Machine-learning estimates, not calculations

Crystal	Method	Remark	Work of separation [J/m²]
R-3c TeO3(0001) on R-3c IrF3(0001)	ML-predicted r2SCAN+rVV10	-	3.06
orthorhombic Y₄C₅(010)/trigonal La₂O₂S(0001) junction	ML-predicted r2SCAN+rVV10	this method failed a lab check: work of separation	1.52
delafossite PtCoO₂(0001)/orthorhombic Cu₃Sn(100) junction	ML-predicted r2SCAN+rVV10	-	4.8
P63/mmc Re(10-10) on Pnma MoGe2(001)	ML-predicted r2SCAN+rVV10	-	4.23
monoclinic Sr₂Ru₃O₁₀(100)/orthorhombic FeSe₂(001) junction	ML-predicted r2SCAN+rVV10	this method failed a lab check: work of separation	0.91
tetragonal BaNb₄O₆(100)/hexagonal PtSn(101̄0) junction	ML-predicted r2SCAN+rVV10	-	2.19
Pm-3m MgAg(100) on I4/mcm Zr2Si(001)	ML-predicted r2SCAN+rVV10	-	2.75
orthorhombic FeP₂(001)/rhombohedral CaPtF₆(011̄2) junction	ML-predicted r2SCAN+rVV10	-	1.15